Estimates, from a fitted model

Columns: ML-estimated enthalpy of formation [eV/atom]; ML-estimated volume per atom V₀ [Å³/atom]; ML-estimated melting point [K]; ML-estimated modulus of rigidity [GPa]; ML-estimated incompressibility [gigapascals]
rhenium bismuth oxide Re2Bi3O9 (P-1) -1.54 13.71 1326 53 90
Y2MoSe2O10 (P-1) -2.29 13.18 1268 37.1 80
Tm2Ni1.78Al0.66In0.34 (P4/mbm) -0.56 19.01 1345 41.6 90
neodymium yttrium cobalt oxide Nd0.75Y0.25CoO2.985 -2.60 10.80 1987 94 180
AsC3I15 0.26 39.5 392 4.85 9
SrSb2(H4O3)6 -1.24 8.75 613 15.8 32
Cs2SiH6 -0.24 18.29 601 7.0 12
CdSb2 (Pna21) -0.03 32.3 715 15.5 36
GaH4S2NO8 -1.32 10.02 625 20.8 35
BaTl3 intermetallic -0.35 31.5 987 14.5 30
Ga3CuHO6 -1.82 9.86 1515 63 140
SmCr2 0.12 18.46 1416 26.8 80
TiGaRh2 intermetallic -0.88 14.05 1957 86 210
barium strontium germanide Ba10SrGe7 -0.62 36.6 1268 15.5 29
zirconium calcium antimonide Zr4CaSb6 -0.88 24.2 1797 48.9 80
gadolinium niobium tin oxide Gd4Nb2Sn4O19 -2.90 12.73 1923 70 160
Si3H8C6O13 -1.42 11.31 482 11.0 15
Cs6Hg3XeCl14 -1.54 34.6 661 5.4 13
molybdenum oxide Mo2O -0.75 12.32 1889 85 270
calcium platinum selenide CaPtSe3 -0.95 23.1 1156 19.1 47
potassium aluminum selenide KAlSe2 -1.35 28.3 1118 10.4 22
Nb3Cu intermetallic 0.00 16.61 1665 65 180
cesium palladium bromide Cs2PdBr4 -1.44 41.8 734 5.1 11
CeSCl (P4/nmm) -2.58 24.2 1684 31.6 66
sodium manganese oxide Na2MnO3 -1.95 10.99 1315 52 90
K2TeS4 -0.72 28.5 673 9.4 17
rubidium vanadium oxide Rb2V5O13 -2.41 14.74 1057 25.4 49
strontium rhenium oxide SrRe2O8 -2.04 16.29 966 16.7 29
CsBrO2 -0.84 23.8 603 7.5 17
Ta6Co7 intermetallic -0.24 13.79 1888 96 250
N10H8.73Ti0.27 0.08 9.26 350 6.6 12
TiSiO4 -3.20 10.76 1677 89 170